| formula | method | remark | result |
|---|---|---|---|
| β-Ga<sub>1.25</sub>Al<sub>0.75</sub>O<sub>3</sub>/β-Al<sub>1.25</sub>In<sub>0.25</sub>Ga<sub>0.5</sub>O<sub>3</sub> heterojunction, strained to β-AlIn<sub>0.25</sub>Ga<sub>0.75</sub>O<sub>3</sub> (010) | an ML model of a dielectric-dependent hybrid+SOC | this method failed a lab check | VBM of β-Al<sub>0.75</sub>Ga<sub>1.25</sub>O<sub>3</sub> relative to β-Al<sub>1.25</sub>In<sub>0.25</sub>Ga<sub>0.5</sub>O<sub>3</sub> 0.17 eV |
| AgTaO<sub>3</sub>/KTaO<sub>3</sub> heterojunction, strained to Ba<sub>0.5</sub>Pb<sub>0.5</sub>Hf<sub>0.25</sub>Sn<sub>0.75</sub>O<sub>3</sub> (001) | an ML model of a dielectric-dependent hybrid+SOC | this method failed a lab check | VBM of AgTaO<sub>3</sub> relative to KTaO<sub>3</sub> 0.40 eV |
| β-AlGaO<sub>3</sub>/β-In<sub>0.5</sub>Al<sub>1.5</sub>O<sub>3</sub> heterojunction, strained to β-Ga<sub>2</sub>O<sub>3</sub> (010) | an ML model of a dielectric-dependent hybrid+SOC | this method failed a lab check | VBM of β-AlGaO<sub>3</sub> relative to β-Al<sub>1.5</sub>In<sub>0.5</sub>O<sub>3</sub> 0.24 eV |
| Bi<sub>0.5</sub>Y<sub>0.5</sub>ScO<sub>3</sub>/PbSnO<sub>3</sub> heterojunction, strained to KNb<sub>0.5</sub>Sb<sub>0.5</sub>O<sub>3</sub> (001) | an ML model of a dielectric-dependent hybrid+SOC | this method failed a lab check | VBM of Y<sub>0.5</sub>Bi<sub>0.5</sub>ScO<sub>3</sub> relative to PbSnO<sub>3</sub> 0.37 eV |